a-Al2O3-ZrO2-Ta2O5 (41.3 mol% ZrO2 and 15.1 mol% Ta2O5, balance Al2O3) by ML-r2SCAN meta-GGA (remark: a learned potential made the glass) => εs 14.3
a-ZrO2-TiO2-PbO-HfO2 (36 mol% TiO2, 8 mol% PbO and 3 mol% HfO2, balance ZrO2) by ML-r2SCAN meta-GGA (remark: a learned potential made the glass) => εs 25.5